Estimated by a model fitted to DFT

| Crystal | Symmetry | Case | Method | Remark | Result |
|---|---|---|---|---|---|
| rutile tin dioxide | P42/mnm | interstitial vanadium diffusion, +5 charge state | ML-predicted DFT (r2SCAN) | - | migration barrier 0.64 eV |
| alpha-quartz SiO2 | P3221 | S at a site normally held by O and Be substituting for Si side by side | estimated HSE06 | - | binding energy of the neutral pair 4.26 eV |
| bulk 2H-MoS2 | - | Nb_int^+1 | ML-predicted r2SCAN | - | migration barrier 1.4 eV |
| hexagonal La2O3 | - | Ge on La's site next to interstitial Be | estimated HSE06 | shallow levels aren't counted | location of ε(+1/-1) above the valence band edge 3.91 eV |
| MgO | Fm-3m | nearest-neighbor pair of an extra, interstitial H atom and a Mn_Mg substitution | ML-predicted HSE06 | - | pair binding energy (Mn_Mg(0) + H_i(+1) → Mn_Mg–H_i(+1)) 0.45 eV |
| 4H-SiC | - | lutetium replacing a silicon atom next to tin at a silicon site | surrogate HSE06 | - | association energy for Lu_Si(+1) + Sn_Si(0) → Lu_Si–Sn_Si(+1) -0.06 eV |
| Hf0.5Zr0.5O2 in hafnia's polar orthorhombic form, with Hf and Zr in alternate (001) planes | - | nearest-neighbor pair of La replacing a Zr atom and a Ga atom occupying a Zr site | estimated HSE06 | - | binding energy of the +1 complex 1.22 eV |
| GaP | F-43m | C migration by the vacancy mechanism, zinc-blende, on P's site, paired with a vacancy of P, charge -2 | ML-predicted r2SCAN | - | activation energy for migration 2.68 eV |
| wurtzite ZnO | - | P_Zn-Sn_Zn pair | ML-estimated HSE06 | - | binding energy (positive if they attract) (P_Zn(+1) + Sn_Zn(+2) → P_Zn–Sn_Zn(+3)) -0.42 eV |
| monoclinic Ga2O3 | - | W_Ga substitution beside nitrogen substituting for oxygen | estimated HSE06 | shallow levels aren't counted | E(+4/+2) − E_VBM 0.54 eV |
| In2O3 | - | In-site Cd with an adjacent In vacancy, q = -4, bixbyite | ML-HSE06 | - | hopping barrier for long-range diffusion 2.02 eV |
| monoclinic ZrO2 | - | W on the Zr site beside In replacing a Zr atom | estimated HSE06 | - | binding energy associated with In_Zr(0) + W_Zr(+2) → In_Zr–W_Zr(+2) 0.25 eV |